Estimated by a model fitted to DFT

crystal & theory & remark & work of separation W_sep [J/m^2] \\
\hline
cubic Ag (110)/cubic K2S (110) & ML-r2SCAN+rVV10 & this method failed a lab check: work of separation & 0.7 \\
hexagonal Cd (10-10)/cubic K2Te (111) & ML-r2SCAN+rVV10 & this method failed a lab check: work of separation & 0.4 \\
orthorhombic ScGe2 (021)/cubic LaAlO3 (110) & ML-r2SCAN+rVV10 & this method failed a lab check: work of separation & 1.7 \\
Cmcm ScGe(111) on Pm-3m MgPd(100) & ML-r2SCAN+rVV10 & - & 2.7 \\
cubic CuAu3 (100)/orthorhombic Ba2PdF6 (100) & ML-r2SCAN+rVV10 & this method failed a lab check: work of separation & 0.8 \\
cubic Ni (110)/cubic MgRh2O4 (110) & ML-r2SCAN+rVV10 & this method failed a lab check: work of separation & 3 \\
Pnnm CaCl2(110) on R-3m RbSmSe2(10-14) & ML-r2SCAN+rVV10 & - & 0.6 \\
Sc (0001)/LaScO3 (001) interface & ML-r2SCAN+rVV10 & this method failed a lab check: a work of adhesion's change between two substrates & 2.1 \\
orthorhombic YGe3 (021)/orthorhombic Cu2GeTe3 (101) & ML-r2SCAN+rVV10 & - & 1.2 \\
cubic HoRh (111)/cubic ScAl3 (100) & ML-r2SCAN+rVV10 & - & 3.5 \\
cubic Mg2Si (111)/cubic HgF2 (111) & ML-r2SCAN+rVV10 & - & 2.2 \\
Pb (111)/Mo2N (101) interface & ML-r2SCAN+rVV10 & this method has passed no lab check, and failed one on pairs that react & 1.7 \\
tetragonal ZnSb2O6 (100)/rhombohedral KLaTe2 (10-14) & ML-r2SCAN+rVV10 & - & 1.1 \\
orthorhombic PtGe (001)/orthorhombic InSbS3 (001) & ML-r2SCAN+rVV10 & this method failed a lab check: work of separation & 0.6 \\
cubic Ni (100)/tetragonal Ti5Te4 (100) & ML-r2SCAN+rVV10 & - & 1.7 \\
cubic LuRh2 (110)/monoclinic InTaO4 (110) & ML-r2SCAN+rVV10 & this method failed a lab check: work of separation & 2.9 \\
hexagonal YSi2 (10-10)/rhombohedral RbLaS2 (10-14) & ML-r2SCAN+rVV10 & this method failed a lab check: work of separation & 0.7 \\
hexagonal Hf (10-10)/cubic LuNiSb (100) & ML-r2SCAN+rVV10 & this method failed a lab check: work of separation & 2.7 \\
Fm-3m NdS(100) on Fm-3m TiC(100) & ML-r2SCAN+rVV10 & - & 1.3 \\
tetragonal ZnSiAs2 (110)/cubic ErNiSb (110) & ML-r2SCAN+rVV10 & - & 1.5 \\
Fe(110) on BaF2(110) (fluorite structure) & ML-r2SCAN+rVV10 & this method failed a lab check: a work of adhesion's change between two substrates & 0.5 \\
tetragonal NbPd3 (101)/cubic Au (111) & ML-r2SCAN+rVV10 & - & 3.9 \\
cubic LuRh2 (111)/hexagonal Pt2B (0001) & ML-r2SCAN+rVV10 & - & 4.2 \\
cubic Cu3Au (100)/trigonal Ta2C (0001) & ML-r2SCAN+rVV10 & - & 4.7 \\